Output of a DFT surrogate (not simulated directly).

La2AgIn3Bi4 (P-4m2) | ML-DFT-r2SCAN | ωp 3.93 eV
Ca6TeRh2 (C2/m) | ML-r2SCAN+rVV10 | ωp 2.31 eV